Estimated by a model fitted to DFT

We ran ML-estimated r2SCAN+rVV10 on hcp lutetium(10-11)/cubic MgAg(111) and found that its work of separation is 2.53 J/m². We ran ML-estimated r2SCAN+rVV10 on hexagonal Ru2B3(10-11)/hcp erbium(10-10) and found that its work of separation is 4.19 J/m². We ran ML-estimated r2SCAN+rVV10 on orthorhombic rubidium tetrachlorozincate (010)/cubic zinc sulfide (110) and found that its work of separation is 0.37 J/m². We ran ML-estimated r2SCAN+rVV10 on Ta(110) on V-ended V3Si(111) (A15 structure) (remark: this method has passed no lab check, and failed one on pairs that react) and found that its work of separation is 4.62 J/m². When hexagonal Hf5Ge3(10-10)/tetragonal copper indium sulfide (110) is calculated with ML-estimated r2SCAN+rVV10 (remark: this method failed a lab check: work of separation), the work of separation is 2.73 J/m². When hexagonal Zr5Al3C(10-10)/orthorhombic ruthenium diboride (110) is calculated with ML-estimated r2SCAN+rVV10, the work of separation is 3.83 J/m². When rock-salt PaAs(100)/trigonal dititanium oxide (01-11) is calculated with ML-estimated r2SCAN+rVV10, the work of separation is 2.26 J/m². When D022 NbGa3(101)/cubic rubidium selenide (111) is calculated with ML-estimated r2SCAN+rVV10 (remark: this method failed a lab check: work of separation), the work of separation is 0.56 J/m². We ran ML-estimated r2SCAN+rVV10 on Na(110) on CaWO4(001) (scheelite structure) (remark: this method failed a lab check: a work of adhesion's change between two substrates) and found that its work of separation is 0.53 J/m². We ran ML-estimated r2SCAN+rVV10 on trigonal titanium ditelluride (0001)/tetragonal dihafnium silicide (101) and found that its work of separation is 1.41 J/m². We ran ML-estimated r2SCAN+rVV10 on P2/c GdTaO4(11-1) on Fm-3m CaO(100) and found that its work of separation is 1.1 J/m². We ran ML-estimated r2SCAN+rVV10 on cubic LaPb3(110)/orthorhombic red lead (100) (remark: this method failed a lab check: work of separation) and found that its work of separation is 2.1 J/m².